Estimates, from a fitted model

Table. ML-estimated Debye temperature θ_D [kelvin].
FeBi1.1Pb0.9: 154
Y4Pb2.94Sn0.06: 205
Ni2FeIn: 274
LaNiIN: 212
In5Y4 (I4/mmm): 226
Ir0.9Sb0.84Se0.92O0.08: 301
Eu3Bi4Sn3: 154
Zn4Zr3V2 (Pnma): 353
ZnCr0.4Fe1.6O4: 545
InYO2: 313
TaY2Eu3CsO9: 357
Nb3Rh0.56Au0.44: 320
ScNbTiHZr: 341
Si4MnO8 (F-43m): 585
Lu0.02Y0.98CoSi: 403
TiFeTe3: 191
Al2Co3Si6O18: 636
K3Rh2I9: 113
AlVO4: 645
CoYGe3: 337
Au5Gd: 169
Co2MnCa2As2O2: 296
As1.95P0.05Te3: 177
Be13Zr: 993